Machine-learning estimates, not calculations

At the ML-predicted r2SCAN+rVV10 level, tetragonal Ca$_4$Sb$_2$O(001) on top of cubic BaSe(100) shows a separation work of 0.99 J m⁻².
According to ML-predicted r2SCAN+rVV10, I4/mmm Ca4Sb2O(001) on Imm2 SrSi6N8(100) has a separation work of 1.67 J m⁻².
According to ML-predicted r2SCAN+rVV10, P63/mmc LaSeF(10-10) on P-3m1 CaMg2N2(0001) has a separation work of 0.45 J m⁻².
According to ML-predicted r2SCAN+rVV10, hexagonal BeO(11-20) on top of orthorhombic BaGeO$_3$(001) has a separation work of 0.73 J m⁻².
According to ML-predicted r2SCAN+rVV10, orthorhombic CsS(010) on top of trigonal AlPO$_4$(0001) has a separation work of 1.3 J m⁻².
According to ML-predicted r2SCAN+rVV10, SiO$_2$(101) [P4$_1$2$_1$2] on top of rhombohedral MgAl$_2$Se$_4$(0001) has a separation work of 1.03 J m⁻².
At the ML-predicted r2SCAN+rVV10 level, cubic TiW(110) [bcc (110)] on top of tetragonal FeNi(101) shows a separation work of 4.81 J m⁻².
According to ML-predicted r2SCAN+rVV10, Pm-3m ZrRh3(111) on Pnma BaCO3(001) (remark: this method failed a lab check: work of separation) has a separation work of 0.69 J m⁻².
According to ML-predicted r2SCAN+rVV10, tetragonal Y$_2$BiO$_2$(001) on top of tetragonal TaBO$_4$(110) (remark: this method failed a lab check: work of separation) has a separation work of 2.11 J m⁻².
At the ML-predicted r2SCAN+rVV10 level, hexagonal ThNi$_2$(10-10) on top of cubic PtSn$_2$(111) shows a separation work of 2.82 J m⁻².
At the ML-predicted r2SCAN+rVV10 level, tetragonal MnIr(112) on top of cubic TiIr$_3$(100) shows a separation work of 4.89 J m⁻².
According to ML-predicted r2SCAN+rVV10, R-3c TeO3(10-11) on Pnma CaSc2O4(001) has a separation work of 1.79 J m⁻².
At the ML-predicted r2SCAN+rVV10 level, C2/c Cu6Sn5(110) on I-42d AgGaS2(110) (remark: this method failed a lab check: work of separation) shows a separation work of 1.09 J m⁻².
At the ML-predicted r2SCAN+rVV10 level, tetragonal Mo$_2$N(001) on top of tetragonal Ag$_2$BaGeS$_4$(001) (remark: this method failed a lab check: work of separation) shows a separation work of 1.31 J m⁻².
According to ML-predicted r2SCAN+rVV10, rhombohedral PtCoO$_2$(0001) on top of orthorhombic TiGe$_2$(111) has a separation work of 4.65 J m⁻².
At the ML-predicted r2SCAN+rVV10 level, cubic Mo$_3$Ga(111) on top of cubic Fe(110) shows a separation work of 4.61 J m⁻².